BaSn0.5Ti0.5O3/Sr0.5Pb0.5HfO3 heterojunction on AgNbO3(001); an ML model of a dielectric-dependent hybrid+SOC (remark: this method failed a lab check); E_v(BaSn0.5Ti0.5O3) - E_v(Sr0.5Pb0.5HfO3): -1.2 eV
FrCs3In2Ag2F12 (No. 2); ML-r2SCAN meta-GGA; bulk modulus B: 37 GPa
NbSi2(11−21)/Re(0001) interface; ML-r2SCAN+rVV10 (remark: this method failed a lab check); ideal work of separation: 4.6 J m⁻²
Th2Zn3Au (No. 26); ML-r2SCAN+rVV10; shear modulus G: 38 GPa
SrPdSc2O6 (No. 14), (1 1 1) facet; ML-r2SCAN meta-GGA; valence band maximum below the vacuum level: 5.5 eV
La0.59Mg0.39Si0.02O1.315 glass; ML-r2SCAN meta-GGA (remark: a learned potential made the glass); formation energy E_f: -3.2 eV atom⁻¹
MgInSi (Pnma), (101) surface; ML-BEEF-vdW, on RPBE's structures; energy of adsorption E_ad of oxygen at the BEEF-vdW level: -1.2 eV
Y2O2Te (yttrium oxytelluride) (No. 164), (01-11) facet, from the bulk band edges; ML-r2SCAN meta-GGA; valence band maximum below the vacuum level: 4.3 eV
Y2Ga2Ni4AgGe7 (No. 123), neutral germanium vacancy defect, Ge-rich conditions; ML-r2SCAN meta-GGA; ΔE_f: 0.4 eV
LaPtIn3 (I4mm), (100) surface; ML-r2SCAN meta-GGA; E_surf: 0.9 J m⁻²
Hf3TiGa4Fe4O20 (No. 156); ML-HSE06 hybrid DFT; predicted band gap E_g: 3.5 eV
Ca9Ga4GeP10 (No. 2), (1 1 0) facet, from the bulk band edges; ML-HSE06 hybrid DFT; valence band maximum below the vacuum level: 3.8 eV
YInHfS4 (No. 63), aluminum replacing indium, growth conditions most conducive to defect formation; ML-r2SCAN with HSE06 band edges (remark: further charges may be stable); midgap formation energy: 1.2 eV
La0.56Al0.33B0.11O1.5 glass; ML-r2SCAN+rVV10 (remark: a learned potential made the glass); Young modulus: 84 GPa
ML HfS2 on a Sn(100) electrode; ML-r2SCAN+rVV10; unrelaxed separation energy per unit area: 0.4 J m⁻²
Fm-3m Co(100)/Fm-3m GeTe(110) stack; ML-r2SCAN+rVV10 (remark: this method failed a lab check); ideal work of separation: 2.2 J m⁻²